Estimated by a model fitted to DFT

ML-r2SCAN+rVV10 run on P4/mcc TaTe4(100) on Pm-3m KZnF3(110) (remark: this method failed a lab check: work of separation) finished: work of separation = 0.27 J/m²
ML-r2SCAN+rVV10 run on Immm V3B4(112) on P6/mmm YSi2(11-20) finished: work of separation = 2.61 J/m²
ML-r2SCAN+rVV10 run on Ti-terminated orthorhombic perovskite-type CaTiO3(010) with a CuPd(110) overlayer (remark: this method failed a lab check: a work of adhesion's change between two substrates) finished: work of separation = 1.27 J/m²
ML-r2SCAN+rVV10 run on MgGeP2(001) on top of SrS2(112) finished: work of separation = 0.93 J/m²
ML-r2SCAN+rVV10 run on ZrIr3(100) on top of GaAs(110) (remark: this method failed a lab check: work of separation) finished: work of separation = 3.25 J/m²
ML-r2SCAN+rVV10 run on Ta3B2(110) on top of Nb(110) finished: work of separation = 5.61 J/m²
ML-r2SCAN+rVV10 run on trigonal boria-type B2O3(01−11) with a Zn(0001) overlayer (remark: this method failed a lab check: a work of adhesion's change between two substrates) finished: work of separation = 0.25 J/m²
ML-r2SCAN+rVV10 run on Pm-3m TiIr3(111) on Fm-3m LaSb(100) finished: work of separation = 2.61 J/m²
ML-r2SCAN+rVV10 run on Hf3Al3C5(0001) on top of AlB2-type YSi2(10-10) finished: work of separation = 2.34 J/m²
ML-r2SCAN+rVV10 run on FeRh(111) on top of Tc(0001) finished: work of separation = 4.39 J/m²
ML-r2SCAN+rVV10 run on AlN(10-10) on top of ZnGeN2(100) finished: work of separation = 4.18 J/m²
ML-r2SCAN+rVV10 run on cubic La(111) on top of AlNbO4(20-1) (remark: this method failed a lab check: work of separation) finished: work of separation = 2.27 J/m²
ML-r2SCAN+rVV10 run on PdHg(101) on top of Ba2PCl(0001) (remark: this method failed a lab check: work of separation) finished: work of separation = 0.46 J/m²
ML-r2SCAN+rVV10 run on ZrS(001) on top of Sb2Te3(0001) (remark: this method failed a lab check: work of separation) finished: work of separation = 0.53 J/m²
ML-r2SCAN+rVV10 run on Mo2GaC(0001) on top of CaGeN2(101) (remark: this method failed a lab check: work of separation) finished: work of separation = 2.82 J/m²
ML-r2SCAN+rVV10 run on P4/mbm Hf3Si2(110) on P63/mmc Co(10-10) finished: work of separation = 4.39 J/m²
ML-r2SCAN+rVV10 run on Bi2O2Se(103) on top of BeTe(110) finished: work of separation = 0.7 J/m²
ML-r2SCAN+rVV10 run on PdHg(110) on top of AuSn4(001) finished: work of separation = 1.48 J/m²
ML-r2SCAN+rVV10 run on KMgF3(100) on top of FeP2(101) finished: work of separation = 0.55 J/m²
ML-r2SCAN+rVV10 run on LaMg2(100) on top of TbNiSb(110) (remark: this method failed a lab check: work of separation) finished: work of separation = 1.97 J/m²
ML-r2SCAN+rVV10 run on Sr3SnO(100) on top of YRh2(110) finished: work of separation = 2.16 J/m²
ML-r2SCAN+rVV10 run on CoSn2(110) on top of NiCl2(0001) (remark: this method failed a lab check: work of separation) finished: work of separation = 0.3 J/m²
ML-r2SCAN+rVV10 run on YPt2(110) on top of ZrB2(10-11) finished: work of separation = 3.58 J/m²
ML-r2SCAN+rVV10 run on P6/mmm NdGa2(0001) on P213 RhSi(111) finished: work of separation = 3.43 J/m²